Estimates, from a fitted model

We note that LaGa2Ru2Pt [P4/mmm] has an ML-estimated lattice constant c of 6.10 Å.